Mg3CoCu2 [P4/mmm]; ML-r2SCAN; degree of spin polarization of the current: 51 %
intermetallic Ni$_{12}$Sn$_{3}$Bi [P4/mmm]; ML-r2SCAN; degree of spin polarization of the current: 23 %